None of the values below was calculated or measured; each is a machine-learned estimate of what the named method would yield. Some random noise has been added.

When the S_O substitutional defect paired with a single Re atom replacing Si at nearest-neighbour distance in α-quartz SiO2 (remark: all defects neutral) is treated with ML-predicted HSE06, the pair binding energy is about 1.7 eV.
System: Cr at an interstitial site in the first coordination shell of one Be atom in place of a host Si atom in 3C-SiC; functional: ML-predicted HSE06; pair binding strength (energy by which the neutral pair lies below its separate neutral constituents): 5.22 eV.
Entry for Ta occupying one W site adjacent to the Sr_W substitutional defect in monolayer WSe2 (remark: all defects neutral): ML-predicted HSE06 binding energy = about 0.8 eV.
In this work, the complex binding energy (sum of the two neutral formation energies minus that of the neutral pair) for the 1NN complex of substitutional Br on the O site with the Sn_Si substitutional defect in HfSiO4 at the ML-predicted HSE06 level is 1.90 eV.
